Surrogate-model predictions

MnAl (001)/PbTi3O7 (001) by ML-estimated r2SCAN+rVV10 (remark: this method failed a lab check: work of separation) -> ideal work of separation (W_sep) 1.91 J m⁻²
Al(111) on MoO3(100) (molybdite structure) by ML-estimated r2SCAN+rVV10 (remark: this method failed a lab check: a work of adhesion's change between two substrates) -> separation work 2.31 J m⁻²
Cr (110)/Pt2B (10-10) by ML-estimated r2SCAN+rVV10 -> ideal work of separation (W_sep) 4.74 J m⁻²
Pt3Sn (111) on orthorhombic perovskite-type YAlO3 (010) by ML-estimated r2SCAN+rVV10 (remark: this method failed a lab check: a work of adhesion's change between two substrates) -> separation work 2.19 J m⁻²
VTc (100)/SrHg (100) by ML-estimated r2SCAN+rVV10 -> ideal work of separation (W_sep) 2.38 J m⁻²
CoSn (0001)/ZnTiO3 (0001) by ML-estimated r2SCAN+rVV10 (remark: this method failed a lab check: work of separation) -> ideal work of separation (W_sep) 1.24 J m⁻²
Ni3C (10-14)/Ag2SO4 (011) by ML-estimated r2SCAN+rVV10 (remark: this method failed a lab check: work of separation) -> ideal work of separation (W_sep) 2.07 J m⁻²
ScVO4 (100)/TbNiSb (110) by ML-estimated r2SCAN+rVV10 -> ideal work of separation (W_sep) 1.57 J m⁻²
Pnma Cr3C(010) on Pnma NiGe(011) by ML-estimated r2SCAN+rVV10 -> ideal work of separation (W_sep) 3.97 J m⁻²
CuZn (110) on tugarinovite-type MoO2 (010) by ML-estimated r2SCAN+rVV10 (remark: this method has passed no lab check, and failed one on pairs that react) -> separation work 0.9 J m⁻²
NbAs (101)/TmIn3 (111) by ML-estimated r2SCAN+rVV10 -> ideal work of separation (W_sep) 2.02 J m⁻²
P6/mmm YB2(10-11) on P-3m1 Sc2C(10-10) by ML-estimated r2SCAN+rVV10 -> ideal work of separation (W_sep) 1.81 J m⁻²
I4/mmm Gd2BiO2(001) on I4/mmm Dy2O2Te(103) by ML-estimated r2SCAN+rVV10 (remark: this method failed a lab check: work of separation) -> ideal work of separation (W_sep) 1.5 J m⁻²
TaO2 (110)/LaRh (010) by ML-estimated r2SCAN+rVV10 -> ideal work of separation (W_sep) 2.06 J m⁻²
ZrS3 (001)/InSe (0001) (P63/mmc) by ML-estimated r2SCAN+rVV10 -> ideal work of separation (W_sep) 0.27 J m⁻²
GaSe (0001) (P63/mmc)/GaF3 (0001) by ML-estimated r2SCAN+rVV10 -> ideal work of separation (W_sep) 0.22 J m⁻²
Pmmn Cu3Ge(100) on P63/mmc MoTe2(0001) by ML-estimated r2SCAN+rVV10 (remark: this method failed a lab check: work of separation) -> ideal work of separation (W_sep) 0.71 J m⁻²
LaS (100)/YSi (010) by ML-estimated r2SCAN+rVV10 -> ideal work of separation (W_sep) 0.95 J m⁻²
Ca3SiO (001)/AlP (110) by ML-estimated r2SCAN+rVV10 -> ideal work of separation (W_sep) 1.21 J m⁻²
V (110) on δ-MoN-type MoN (10−11) by ML-estimated r2SCAN+rVV10 (remark: this method has passed no lab check, and failed one on pairs that react) -> separation work 5.18 J m⁻²
I4/mcm Ir3Si(101) on C2/m Nb2Se(100) by ML-estimated r2SCAN+rVV10 -> ideal work of separation (W_sep) 3.18 J m⁻²
Pm-3m LuMg(110) on I-42d ZnSnSb2(110) by ML-estimated r2SCAN+rVV10 (remark: this method failed a lab check: work of separation) -> ideal work of separation (W_sep) 1.85 J m⁻²
P4/mmm TiAlN2(001) [rock salt (100)] on P-4m2 HgCdTe2(001) [zincblende (100)] by ML-estimated r2SCAN+rVV10 (remark: this method failed a lab check: work of separation) -> ideal work of separation (W_sep) 1.09 J m⁻²
AgInSe2 (103)/MgO2H2 (0001) by ML-estimated r2SCAN+rVV10 -> ideal work of separation (W_sep) 0.23 J m⁻²
TiB (001)/ZnGa2O4 (100) by ML-estimated r2SCAN+rVV10 (remark: this method failed a lab check: work of separation) -> ideal work of separation (W_sep) 4.61 J m⁻²
BAs (110)/LaInO3 (001) by ML-estimated r2SCAN+rVV10 -> ideal work of separation (W_sep) 2.09 J m⁻²
Fm-3m Ir(110) on F-43m GaN(110) by ML-estimated r2SCAN+rVV10 (remark: this method failed a lab check: work of separation) -> ideal work of separation (W_sep) 2.94 J m⁻²
CoAl (110)/SrMg (110) by ML-estimated r2SCAN+rVV10 -> ideal work of separation (W_sep) 2.11 J m⁻²
P63/mmc Ti3Al(10-10) on Fm-3m SrS(100) by ML-estimated r2SCAN+rVV10 (remark: this method failed a lab check: work of separation) -> ideal work of separation (W_sep) 1.11 J m⁻²
Pt3Si (11-1)/TiRu (100) by ML-estimated r2SCAN+rVV10 -> ideal work of separation (W_sep) 5.05 J m⁻²
Hf5Si3 (0001)/NiSi2 (111) by ML-estimated r2SCAN+rVV10 -> ideal work of separation (W_sep) 3.35 J m⁻²
CsF (100)/SrS2 (001) by ML-estimated r2SCAN+rVV10 -> ideal work of separation (W_sep) 0.21 J m⁻²